Surrogate-model predictions

When B substituting for N next to P replacing a N atom in h-BN is calculated with ML-estimated HSE06 (remark: shallow levels aren't counted), the energy of the -1/-2 transition below the conduction band bottom is 1.04 eV.
When the nearest-neighbour configuration of Cu at an interstitial site and Ga at a site normally held by Zr in baddeleyite (ZrO2) is calculated with ML-HSE06 (remark: shallow levels aren't counted), the 0/-2 transition level relative to the CBM (downward) is 0.45 eV.